ML-r2SCAN+rVV10 gives C₄Cs₈N₂O₅ in No. 62 an E(VB) − E(VB−1) of 0.000 eV. ML-DFT (r2SCAN) gives CoFe₃Ta₂ in No. 194 a maximum ρλ over the transport axes of 19.3 ×10⁻¹⁶ Ω m². ML-DFT (r2SCAN) gives Au₄Pd₃Y in No. 123 an optical reflectivity R at 633 nm of 54.2 %. ML-DFT (r2SCAN) gives AgPdGe in No. 63 a C13 of 93 GPa. ML-DFT (r2SCAN) predicts that scheelite-type PrAsO₄ has a normal-incidence reflectance below the band gap of 0.100. ML-DFT (r2SCAN) gives RbH₂PO₄ in No. 4 a Ranganathan–Ostoja-Starzewski anisotropy index of 0.92. ML-DFT (r2SCAN) gives Hg₂AgAlMg₃S₇ in No. 2 a volume per atom of 23.1 Å3/atom. ML-DFT (r2SCAN) gives Co₂Ga₄Tl₂Pr₉ in No. 123 an interband ε2 at 5 eV of 6.71.